Learned estimates of DFT results for materials that may not exist (not first-principles results).

With ML-r²SCAN, we obtain for Na₂CO₃ (P2₁/m) a static dielectric constant ε0 of 5.90.
With ML-r2SCAN+U and HSE06, we obtain for Ba₅HfTa₃In₂BO₁₈ (P2₁/m) a static dielectric constant ε0 of 31.5.
Calculations on LiCeCl₅ (C2/c) with ML-HSEsol yield a static dielectric constant ε0 of 8.7.
Calculations on BaBe₈Si₂N₄O₁₀ (P2₁) with ML-r²SCAN yield a static dielectric constant ε0 of 9.1.